Rough figures, taken from calculations and perturbed at random.

In this work, the electron barrier for ErAs on a Si (110) substrate (remark: this method failed its lab check; 4f levels left out) at the approximate r²SCAN with HSE06 band edges level is about 0.71 eV.
Based on approximate HSE06, the binding energy (positive if they attract) (v_As(+1) + v_Ga(-3) → v_As–v_Ga(-2)) for a Ga monovacancy complexed with an As monovacancy in CuAu-type In0.5Ga0.5As (long-range-ordered alloy) (remark: v_Ga can rearrange into a lower defect) is estimated at about 1.9 eV.
As for C on O's site next to Ge on Zr's site in monoclinic ZrO2 (P21/c), the lowest energy found relative to the nearest pair (charge -2, 4.05 Å apart) with approximate r2SCAN comes out at 1.34 eV.
The approximate r2SCAN data give the segregation energy (from the interior of Ge) for the GaAs/Ge(110) interface containing Na interstitials (impurity sheet density 1.46×10¹⁴ cm⁻²) as about -0.2 eV.
Applied to AlGaAs2 (100) [P-4m2] [zincblende (110)]/HfO2 (110) [Fm-3m], approximate r²SCAN+rVV10 gives the work of separation as 0.9 J/m².
Property: energy relative to the main interface site (in place of Ga, in the first atomic layer of GaAs); system: Zn in place of Al or Ga at the interface of Al0.25Ga0.75As on GaAs(001) (1.56×10¹⁴ per cm²); approximate r2SCAN value: 0.02 eV.
The approximate HSE06 result for the migration barrier (in all three dimensions) of migration of the Pt interstitial in Y2O3 (yttria) (Ia-3, bixbyite, doubly positive) is about 2.23 eV.
Approximate r2SCAN predicts the migration barrier (in all three dimensions) for migration of the H interstitial in Al2O3 (aluminum oxide) (R-3c, corundum, singly negative) to be about 1.36 eV.
As for Ga on Ge's site next to S on Ge's site in diamond-cubic Ge (Fd-3m), the binding energy (positive if they attract) (between neutral defects) with approximate HSE06 comes out at about 1.1 eV.
Question: For a H interstitial defect complexed with Cl at the S position in 2H-tungsten disulfide (P6_3/mmc), what is the binding energy (positive if they attract) (between neutral defects) in approximate HSE06? Answer: 0.6 eV.
For reference, the approximate r²SCAN (VASP, relaxed) shift of the electron barrier for the In-doped a-Ti0.33Si0.67/Si contact (sample 3, dopant on Si site 4 in plane 3, with 4 Si neighbors) is 0.59 eV.
We report the approximate HSE06 energy relative to the main interface site (in place of In, in the interior of In0.5Ga0.5As) for Si replacing Al, Ga or In at the interface of In0.5Al0.5As grown on (001) In0.5Ga0.5As (impurity sheet density 1.44×10¹⁴ cm⁻²) as 0.01 eV.
Next is Mg at the Al position complexed with F at the O position in theta-aluminum oxide (C2/m), where approximate r2SCAN puts the lowest energy found relative to the nearest pair (charge 0, 4.2 Å apart) at 0.50 eV.
For a Se monovacancy complexed with Ta at the W position in 2H-tungsten diselenide, we find the approximate HSE06 binding energy (positive if they attract) (Fermi level at the valence band's top) to be 0.03 eV.
For the Si0.5Ge0.5/Si(110) interface containing O interstitials (impurity sheet density 1.19×10¹⁴ cm⁻²) (remark: the alloy is an ordered stand-in), we find the approximate HSE06 segregation energy (from the interior of Si0.5Ge0.5) to be about -0.06 eV.
